Estimates, from a fitted model

Each compound, then its ML-estimated Debye temperature θ_D [kelvin]
VPdGe (Pnma): 340
CaS2: 380
Mn2.5944Cu0.1656Fe0.21Pt1.03: 320
LuCoGe: 330
Ni1.7Fe0.3P (P-62m, No. 189): 400
BaMg2Se2O: 280
LuSiPt: 270
EuPtS (I41md, No. 109): 220
Fe0.62V0.38 (Im-3m, No. 229): 470
P0.045Cu0.255TaSe2 (P63/mmc, No. 194): 210
LaPtSe: 220
DyFeN2: 410
LaNiP0.8As0.2O: 300
Cd41Pt8: 200
ErAlCo (Pnma, No. 62): 300
NaAl0.97Ga0.03Si: 370